Predictions of a model fitted to DFT for possibly hypothetical materials:

## Au2 In2 Zn1 (Pmmn)
ML-DFT-r2SCAN results
C13: 75 GPa

## Ag1 Rb2 S4 V1 (Fddd)
ML-r2SCAN+rVV10 results
C13: 11 GPa

## Rb2CMo3O12 (C2/c)
ML-DFT-r2SCAN results
C13: 20 GPa

## Ti47CuGe48 (Pm)
ML-DFT-r2SCAN results
C13: 76 GPa

## Y3Co4B4N3 (I4/mmm)
ML-DFT-r2SCAN results
C13: 134 GPa

## Ca3Mg3Te4Se2 (Cc)
ML-DFT-r2SCAN results
C13: 26 GPa

## Al3 Pd7 Ru2 Sb1 Zn2 (P-62m)
ML-DFT-r2SCAN results
C13: 124 GPa

## As9 La16 O16 P3 (Amm2)
ML-DFT-r2SCAN results
C13: 51 GPa

## Co1 Fe1 P2 (P2_1/m)
ML-DFT-r2SCAN results
C13: 114 GPa

## Al2 Cu1 Y1 (Cmcm)
ML-DFT-r2SCAN results
C13: 64 GPa

## C2 Ga1 Sn1 Zr4 (P-6m2)
ML-DFT-r2SCAN results
C13: 77 GPa

## Al5 Ge2 La1 (Immm)
ML-DFT-r2SCAN results
C13: 59 GPa